Surrogate-model predictions

At the surrogate HSE06 level, Mg on Hf's site next to interstitial Na in monoclinic HfO2 shows a binding energy with pair and constituents neutral of 4.78 eV.